Output of a DFT surrogate for real and hypothetical materials (not calculations):

With ML-r2SCAN+rVV10, we obtain for Eu₄Te₂Se₃ [Cmce, #64] a predicted band gap of 0.00 eV.

With ML-DFT-r2SCAN, we obtain for Ti₂MnCoPt₂Ga₂ [P4̄m2, #115] a predicted band gap of 0.00 eV.

With ML-DFT-r2SCAN, we obtain for Sc₃Ge₃Te₁₀ [P4₂/n, #86] a predicted band gap of 0.00 eV.

Calculations on KMoO₃ [Pm3̄m, #221] with ML-DFT-r2SCAN yield a predicted band gap of 0.00 eV.